Estimated by a model fitted to DFT

1. tetragonal TaMoN(001)/cubic YZn(100) junction: ML-estimated r²SCAN+rVV10 work of separation 2.7 J/m²
2. P63/mmc Zr3Al3C5(0001) on Fm-3m Au(100): ML-estimated r²SCAN+rVV10 work of separation 3.1 J/m²
3. Fm-3m Pt(110) on Fm-3m CoSi2(110): ML-estimated r²SCAN+rVV10 work of separation 4.8 J/m²
4. hexagonal vanadium diboride (10-12)/tetragonal CoGa$_{3}$(001) junction: ML-estimated r²SCAN+rVV10 work of separation 4.1 J/m²
5. tetragonal zirconium monosulfide (001)/hexagonal technetium(0001) junction: ML-estimated r²SCAN+rVV10 work of separation 2.3 J/m²
6. P4/mmm CoPt(100) on R-3m KLaO2(10-14): ML-estimated r²SCAN+rVV10 (remark: this method failed a lab check: work of separation) work of separation 1.6 J/m²
7. Pnma Ru2Si(100) on Fm-3m Al(100): ML-estimated r²SCAN+rVV10 work of separation 4.8 J/m²
8. P63/mmc YCuO2(10-10) on Pnnm FeSe2(010): ML-estimated r²SCAN+rVV10 work of separation 0.6 J/m²
9. Pm-3n Nb3Au(100) on F-43m GaP(110): ML-estimated r²SCAN+rVV10 (remark: this method failed a lab check: work of separation) work of separation 2.7 J/m²
10. L12 trinickel silicide (110)/cubic rubidium hexachlorostannate (110) junction: ML-estimated r²SCAN+rVV10 (remark: this method failed a lab check: work of separation) work of separation 1.3 J/m²
11. F-43m YNiSb(110) on P21/m ZrSe3(001): ML-estimated r²SCAN+rVV10 work of separation 1.2 J/m²
12. tetragonal diplatinum silicide (100)/cubic YZn(100) junction: ML-estimated r²SCAN+rVV10 work of separation 3.7 J/m²